Approximate values from a learned model for materials that may not exist (not first-principles results)

Ta2NbTl3S9 (R-3), T = 300 K by ML-r²SCAN+rVV10 → isotopically pure lattice thermal conductivity 0.80 W/(m K)
interface of InxAl1−xP (x = 0.5) with GaAs1−xPx (x = 0.5625), strained to Ge (001) by ML-HSE06+SOC (remark: this method failed a lab check) → electron barrier from the first layer into the second 0.08 eV
ordered CdTe0.25S0.75 (R3m), sulfur on the cadmium site, in the growth limit that most favours this defect by ML-r²SCAN+rVV10 with HSE06 band edges (remark: further charges may be stable) → formation energy with Fermi level in mid gap 2.31 eV
Pd5PtAu6 (Immm) by ML-DFT-r2SCAN → plasma frequency 5.64 eV
Li3GdGa5Sb3As4 (Imm2), palladium-on-antimony substitution by ML-r²SCAN with HSE06 band edges (remark: further charges may be stable) → transition level above valence band (0/-1) 0.18 eV
Sc3Co4 (I4/mmm) by ML-DFT-PBEsol → phonon-limited resistivity at 300 K 23.7 μΩ cm
Im-3m Na(111) on P63/mmc Ti3Al(10-10) by ML-r²SCAN+rVV10 (remark: this method failed a lab check) → work of separation 1.23 J/m²
HfSiO4 (110)/AlO2H (100) by ML-r²SCAN+rVV10 with HSE06 band edges → valence offset (film less substrate) -0.59 eV